Properties predicted by machine learning for known or invented materials.

When RaZrO₃ (space group R3̄) is calculated with ML-r²SCAN+rVV10, the cohesive energy E_c including the spin-orbit interaction is 6.6 eV atom⁻¹. When LaPd₆Al₄ (space group P6̄m2) is calculated with ML-r2SCAN meta-GGA, the cohesive energy E_c including the spin-orbit interaction is 4.8 eV atom⁻¹. We ran ML-r²SCAN+rVV10 on Rb₂IrO₂Cl₄ (space group I4/mmm) and found that its cohesive energy E_c including the spin-orbit interaction is 3.6 eV atom⁻¹. When K₂NaTiOF₅ (space group I4) is calculated with ML-r2SCAN meta-GGA, the cohesive energy E_c including the spin-orbit interaction is 4.8 eV atom⁻¹.